1. SiGe(001) contacted by Nb₃Sn: ML-r2SCAN with HSE06 band edges (remark: this method failed a lab check) n-type barrier height 0.55 eV